# Machine-learning estimates

Formula  Space group  Theory  Shear modulus [GPa]
Hf3Al2Se  P-1  ML-DFT (r2SCAN)  63
Cs10Sc3Bi8Te3As  Pmn2_1  ML-r²SCAN+rVV10  6.2